Surrogate-model predictions

Compound & Symmetry & Case & Theory & Remark & Result \\
\hline
4H-SiC & P6$_3$mc & complex formed by N incorporated on the Si sublattice and O incorporated on the C sublattice & ML-predicted HSE & shallow levels aren't counted & donor level (+/0) above E$_v$ 2.76 eV \\
HfO2 & Pca21 & interstitial Na next to interstitial Na & ML-HSE & - & pairing energy for neutral defects (> 0 is attractive) 0.6 eV \\